Surrogate-model predictions

Im-3m Nb(111) on Cmcm LaRh(001) was studied in estimated r2SCAN+rVV10, where its work of separation equals 3.1 J/m².

a film of cubic KF(100) on tetragonal Ba₂SnO₄(001) was studied in estimated r2SCAN+rVV10, where its work of separation equals 0.4 J/m².

Within estimated r2SCAN+rVV10, I-43d Sc4C3(100) on Fm-3m Rb2TeCl6(100) is found to have a work of separation of 0.9 J/m².

Within estimated r2SCAN+rVV10, a film of cubic PrCd(110) on hexagonal LaSeF(10-10) (remark: this method failed a lab check: work of separation) is found to have a work of separation of 0.9 J/m².